# Properties predicted by machine learning for known or invented materials

We ran ML-r2SCAN on Co2CrGa Heusler alloy and found that its ħω_p (intraband, unscreened) is 3.0 eV. We ran ML-r2SCAN on Ra2SnRuO6 in Fm-3m and found that its ħω_p (intraband, unscreened) is 1.3 eV. When Li2TlSc6Zr2N9 in R-3m is calculated with ML-r2SCAN, the ħω_p (intraband, unscreened) is 2.9 eV. We ran ML-r2SCAN+rVV10 on Ba2PdAl3Ga4 in P-4m2 and found that its ħω_p (intraband, unscreened) is 4.2 eV. We ran ML-r2SCAN on In4Cu3O4S4 in P3 and found that its ħω_p (intraband, unscreened) is 1.5 eV. When Sr4Ca2In6Ag3 in C2 is calculated with ML-r2SCAN, the ħω_p (intraband, unscreened) is 3.0 eV. We ran ML-r2SCAN on Au2FeCuP2 in P-6m2 and found that its ħω_p (intraband, unscreened) is 2.5 eV. When Ba5Fe2Ni2 in Cmmm is calculated with ML-r2SCAN, the ħω_p (intraband, unscreened) is 1.6 eV. We ran ML-r2SCAN on MoCo3 in Immm and found that its ħω_p (intraband, unscreened) is 4.2 eV. When AlGa2FeNi3B in P-1 is calculated with ML-r2SCAN, the ħω_p (intraband, unscreened) is 3.2 eV. When CeMg15HgPd3 in Pm-3m is calculated with ML-r2SCAN, the ħω_p (intraband, unscreened) is 3.7 eV. We ran ML-r2SCAN on Ca5Pd2Bi in I4/mcm and found that its ħω_p (intraband, unscreened) is 2.2 eV.